Estimated by a model fitted to DFT

Within ML-estimated HSE06, C on O's site next to interstitial Li in alpha-Al2O3 (R-3c) is found to have a binding energy of the +1 complex of 0.41 eV.
Within estimated r2SCAN, vacancy-assisted Re on Zn sites (with V_Zn) in charge state -1 in ZnO (wurtzite) is found to have an energy barrier for diffusion (excluding formation) of 1.72 eV.
The first-neighbour pair formed by Cl at an interstitial site and an extra Li atom between lattice sites in diamond cubic Si (Fd-3m) was studied in ML-HSE06, where its fixed-charge binding energy for Cl_i(+1) + Li_i(+1) → Cl_i–Li_i(+2) equals -0.04 eV.
Within estimated r2SCAN, Be atom at an interstitial site, q = 0 in In0.5Ga0.5As, with In and Ga in alternate (001) planes (the real alloy is mostly random) is found to have an energy barrier for diffusion (excluding formation) of 0.88 eV.
Hf on Mo's site next to Y on Mo's site in bulk 2H-MoS2 was studied in estimated HSE06, where its pair binding energy at total charge -3 equals -0.64 eV.
Within estimated HSE06, a nearest-neighbor pair of scandium substituting for zirconium and iron in place of one zirconium atom in monoclinic ZrO2 (P21/c) is found to have a pair binding energy for a Fermi level at the conduction band's bottom of -0.3 eV.
Ag on Al's site next to Cl on As's site in zinc-blende AlAs was studied in ML-estimated HSE06, where its binding energy associated with Ag_Al(-2) + Cl_As(+1) → Ag_Al–Cl_As(-1) equals 1.55 eV.
Interstitial La in charge state +3 in SiGe, ordered as zinc blende (the real alloy is random) was studied in ML-HSE06, where its migration barrier equals 1.56 eV.
Interstitial H next to interstitial Li in diamond-cubic Ge was studied in estimated HSE06, where its binding energy (positive if they attract) (H_i(-1) + Li_i(+1) → H_i–Li_i(0)) equals 0.92 eV.
Na at a site normally held by La and the Sc_Al substitutional defect side by side in rhombohedral LaAlO3 was studied in surrogate HSE06, where its binding energy in the neutral charge state equals 0.55 eV.
Within ML-HSE06, the C_Ga substitutional defect and one Se atom in place of a host N atom on neighbouring sites in wurtzite GaN (P63mc) is found to have a binding energy at E_F = the conduction band's bottom of 1.29 eV.
Within ML-predicted HSE06, a complex of Ga substituting for Ge and an In atom occupying a Ge site in quartz-type GeO2 (remark: shallow levels aren't counted) is found to have a +1/0 charge-state transition energy above the VBM of 0.7 eV.